Estimates for ideal, clean interfaces

ML-predicted r2SCAN+rVV10 predicts that a cubic AuZn(111)/cubic CeO₂(111) stack (remark: this method failed a lab check: work of separation) has an ideal work of separation of 1.42 J/m². ML-predicted r2SCAN+rVV10 gives a cubic YZn(110)/orthorhombic Rh₂S₃(100) stack (remark: this method failed a lab check: work of separation) an ideal work of separation of 2.87 J/m².